At the ML-r²SCAN with HSE06 band edges level, Ti2Pd3 deposited on H-terminated diamond(111) (remark: this method failed a lab check) shows an n-type Schottky barrier of 4.56 eV.

According to ML-r²SCAN with HSE06 band edges, Pd2Ge deposited on β-Ga2O3(100) (remark: this method failed a lab check) has an n-type Schottky barrier of 0.68 eV.

According to ML-r²SCAN with HSE06 band edges, TaMoN deposited on silicon(100), with B segregated at the interface (remark: this method failed a lab check) has an n-type Schottky barrier of 0.59 eV.

At the ML-r²SCAN with HSE06 band edges level, TaPt2 on GaSb(001) (remark: this method failed a lab check) shows an n-type Schottky barrier of 0.41 eV.

According to ML-r²SCAN with HSE06 band edges, chromium monoboride deposited on gallium arsenide (100) (remark: this method failed a lab check) has an n-type Schottky barrier of 0.63 eV.

At the ML-r²SCAN with HSE06 band edges level, Ti3Ir on InGaAs2(001) (remark: this method failed a lab check) shows an n-type Schottky barrier of -0.12 eV.

According to ML-r²SCAN with HSE06 band edges, Mo2N on Si(111), with segregated In (remark: this method failed a lab check) has an n-type Schottky barrier of 0.57 eV.

According to ML-r²SCAN with HSE06 band edges, palladium diarsenide deposited on aluminum nitride (0001) (remark: this method failed a lab check) has an n-type Schottky barrier of 2.19 eV.

According to ML-r²SCAN with HSE06 band edges, Zr3Si2 deposited on zinc oxide (000-1) (remark: this method failed a lab check) has an n-type Schottky barrier of 0.13 eV.

According to ML-r²SCAN with HSE06 band edges, Ni2In3 deposited on boron phosphide (001) (remark: this method failed a lab check) has an n-type Schottky barrier of 1.26 eV.

According to ML-r²SCAN with HSE06 band edges, YRh2 deposited on AlGaN2(000-1) (remark: this method failed a lab check) has an n-type Schottky barrier of 1.13 eV.

According to ML-r²SCAN with HSE06 band edges, Ni2In deposited on SiGe(110) (remark: this method failed a lab check) has an n-type Schottky barrier of 0.70 eV.

At the ML-r²SCAN with HSE06 band edges level, zirconium nitride deposited on silicon(110) (remark: this method failed a lab check) shows an n-type Schottky barrier of 0.47 eV.

According to ML-r²SCAN with HSE06 band edges, Fe3Si on BeTe(001) (remark: this method failed a lab check) has an n-type Schottky barrier of 2.05 eV.

At the ML-r²SCAN with HSE06 band edges level, HfNi2Ga deposited on AlGaN2(0001) (remark: this method failed a lab check) shows an n-type Schottky barrier of 1.20 eV.

At the ML-r²SCAN with HSE06 band edges level, WGe2 on β-Ga2O3(-201) (remark: this method failed a lab check) shows an n-type Schottky barrier of 0.53 eV.

According to ML-r²SCAN with HSE06 band edges, NbPt2 on Ga2AsP(001) (remark: this method failed a lab check) has an n-type Schottky barrier of 1.04 eV.

According to ML-r²SCAN with HSE06 band edges, erbium monosilicide deposited on aluminum nitride (0001) (remark: this method failed a lab check; 4f levels left out) has an n-type Schottky barrier of 2.06 eV.

At the ML-r²SCAN with HSE06 band edges level, Y2Au deposited on cadmium sulfide (0001) (remark: this method failed a lab check) shows an n-type Schottky barrier of -0.37 eV.

According to ML-r²SCAN with HSE06 band edges, PdCu deposited on aluminum nitride (10-10) (remark: this method failed a lab check) has an n-type Schottky barrier of 3.34 eV.

According to ML-r²SCAN with HSE06 band edges, YAu deposited on germanium(100) (remark: this method failed a lab check) has an n-type Schottky barrier of 0.22 eV.

At the ML-r²SCAN with HSE06 band edges level, hafnium digermanide deposited on H-terminated diamond(100) (remark: this method failed a lab check) shows an n-type Schottky barrier of 4.77 eV.

According to ML-r²SCAN with HSE06 band edges, RhPb2 deposited on indium phosphide (100) (remark: this method failed a lab check) has an n-type Schottky barrier of 0.43 eV.

According to ML-r²SCAN with HSE06 band edges, MgIn deposited on c-BN(110) (remark: this method failed a lab check) has an n-type Schottky barrier of 2.27 eV.